Surrogate-model predictions for real and hypothetical materials (not first-principles results).

According to ML-r2SCAN+rVV10, a neutral S vacancy in HfS2 in P-3m1 (S-rich) has an E_f of 4.15 eV.

At the ML-DFT (r2SCAN) level, a neutral O vacancy in Sr4Sm4Ga3AlO16 in P4mm (O-rich) shows an E_f of 4.81 eV.

At the ML-DFT (r2SCAN) level, a neutral vacancy on the O sublattice in TaSbO5 in C2/c, monoclinic (μ_O at the O-rich limit) shows an E_f of 3.03 eV.

According to ML-DFT (r2SCAN), a neutral vacancy on the O sublattice in Ti7RuO16 in P-42m, tetragonal (μ_O at the O-rich limit) has an E_f of 3.21 eV.

According to ML-DFT (r2SCAN), a neutral vacancy on the Sr sublattice in SnSr2N in Cmcm, orthorhombic (μ_Sr at the Sr-rich limit) has an E_f of 3.32 eV.

At the ML-DFT (r2SCAN) level, a neutral Cu vacancy in SnCuS3 in P21/c (Cu-rich) shows an E_f of 1.31 eV.

At the ML-DFT (r2SCAN) level, a neutral vacancy on the Fe sublattice in Fe5O8 in C2/m, monoclinic (μ_Fe at the Fe-rich limit) shows an E_f of 5.10 eV.

At the ML-DFT (r2SCAN) level, a neutral vacancy on the N sublattice in AlZn2PN4 in Pc, monoclinic (μ_N at the N-rich limit) shows an E_f of 4.30 eV.

According to ML-DFT (r2SCAN), a neutral vacancy on the Bi sublattice in BiDy3O3 in C2/m, monoclinic (μ_Bi at the Bi-rich limit) has an E_f of 2.78 eV.

At the ML-DFT (r2SCAN) level, a neutral vacancy on the O sublattice in AcFrO2 in P6_3/mmc, hexagonal (μ_O at the O-rich limit) shows an E_f of 6.26 eV.

According to ML-r2SCAN+rVV10, a neutral vacancy on the S sublattice in ZrKCsS3 in C2/c, monoclinic (μ_S at the S-rich limit) has an E_f of 4.36 eV.

According to ML-DFT (r2SCAN), a neutral vacancy on the La sublattice in PbMgPrLa in F-43m, cubic (μ_La at the La-rich limit) has an E_f of 0.89 eV.